Neural-network predictions:

formula & space group & method & states at the Fermi level [per eV per atom] \\
\hline
In$_{11}$Ir$_6$La$_5$ & #65 & ML-r2SCAN & 0.419 \\
Al$_9$Pd$_2$Ba & #191 & ML-r2SCAN & 0.313 \\